Surrogate-model predictions

zinc-blende GaAs, Al on the Ga site paired with an extra, interstitial F atom by ML-estimated HSE06 → binding energy (positive if they attract) (Al_Ga(0) + F_i(+1) → Al_Ga–F_i(+1)) 0.24 eV
monoclinic ZrO2 (P21/c), first-neighbour pair formed by N occupying one O site and interstitial Cr by ML-estimated HSE06 → energy lowering upon pairing, N_O(-1) + Cr_i(+2) → N_O–Cr_i(+1) 1.12 eV
HfO2 (Pca21), nearest-neighbor pair of N replacing an O atom and Ca in place of one Hf atom by ML-HSE06 (remark: shallow levels aren't counted) → thermodynamic charge transition level (0/-1) from the valence band 2.25 eV
monoclinic Ga2O3, nearest-neighbor pair of an extra, interstitial F atom and a Zn atom occupying a Ga site by estimated HSE06 → binding energy associated with Zn_Ga(0) + F_i(0) → Zn_Ga–F_i(0) 0.66 eV
β-Si3N4, single N interstitial immediately neighbouring Sn on the Si sublattice by ML-HSE06 → binding energy when E_F lies at mid-gap 0.14 eV
3C-SiC, O_C-Pt_C complex by ML-estimated HSE06 → fixed-charge binding energy (q = 0) 2.2 eV
In2O3 (Ia-3), Nb interstitial carrying total charge +2, bixbyite by surrogate r2SCAN → long-range migration barrier 1.87 eV
wurtzite AlN, Fe at an Al site beside substitutional Be on the Al sublattice by ML-estimated HSE06 → binding energy in the neutral charge state 0.29 eV